Surrogate-model predictions

[ML-predicted DFT (r2SCAN)] diamond-cubic carbon, migration of the Sb_C–V_C pair, neutral: migration barrier = 10.28 eV
[surrogate hybrid DFT (HSE06)] 4H-carborundum (P6₃mc), defect pair of Sb replacing C and an O interstitial defect: binding energy for Sb_C⁺¹ + Oᵢ⁻² → (Sb_C-Oᵢ)⁻¹ (energy cost of separating the pair) = 1.25 eV
[ML-predicted DFT (r2SCAN)] corundum aluminium oxide, migration of the Sb_Al–V_Al pair, -1 charge state: migration barrier = 2.64 eV
[ML-predicted hybrid DFT (HSE06)] HfZrO4 (Pc), vacancy of Hf next to a vacancy of Hf, an ordered alloy (remark: shallow levels aren't counted): E(−2/−3) - E_VBM = 2.04 eV